Approximate values from a learned model

With ML-r2SCAN, we obtain for MgRhRuGa (I-4m2, No. 119) a stiffness matrix element C12 of 117 GPa. With ML-r2SCAN+U and HSE06, we obtain for Ca2Mg3MnMo7O28 (Cmcm, No. 63) a largest ωLO among the polar modes of 1022 cm⁻¹.